monoclinic KNaMg2C4O10F2 in C2/m / ML-r2SCAN / vibrational free energy (200 K) 90.3 meV/atom
Sr3Au2 in R-3 / ML-r2SCAN / vibrational free energy (200 K) -35.7 meV/atom
tetragonal Co2AsP in P-4m2 / ML-r2SCAN / vibrational free energy (200 K) 28.6 meV/atom
tetragonal YKTe2O8 in I-4 / ML-r2SCAN / vibrational free energy (200 K) 52.1 meV/atom
cubic BaCeAs2 in Fd-3m / ML-r2SCAN+rVV10 / vibrational free energy (200 K) -10.8 meV/atom
trigonal Cs2SnAs2S6 in P-3 / ML-r2SCAN+rVV10 / vibrational free energy (200 K) 3.1 meV/atom
orthorhombic SrTl4FePb2O8 in Pbcn / ML-r2SCAN+U / vibrational free energy (200 K) 13.1 meV/atom
Mn3AuSe in Pm-3m / ML-r2SCAN / vibrational free energy (200 K) -5.6 meV/atom